A fitted model's guesses for known or invented materials (not first-principles results)

According to ML-r²SCAN with HSE06 band edges, YPb3 on a Si(111) substrate, with segregated Se (remark: this method failed a lab check) has an electron barrier of 0.30 eV.
At the ML-r²SCANh level, SrGaTiO4F (space group P21212) (remark: without LO-TO splitting) shows a highest zone-center phonon of 845 cm⁻¹.
According to ML-r²SCAN, CoPd4Pt (space group C2/m, No. 12) has a plasma frequency of 5.45 eV.
According to ML-r²SCAN, melt-quenched amorphous Nb13As38Te49 (remark: a learned potential made the glass) has a static dielectric constant of 23.4.
According to ML-r²SCAN, the (0001) surface of TmAlSi2 (space group P-3m1) has a surface energy of 0.85 J/m².
At the ML-HSE06+SOC level, In0.0625Al0.9375Sb/Al0.3125Ga0.6875Sb on GaSb(001) (remark: this method failed a lab check) shows an electron barrier from the first layer into the second of -0.17 eV.
According to ML-r²SCAN, Ti5NiPd8 (space group Pmmm) has a bulk modulus of 176 GPa.
According to ML-r²SCAN, Mg2Au8Al (space group Immm, No. 71) has a bulk modulus of 119 GPa.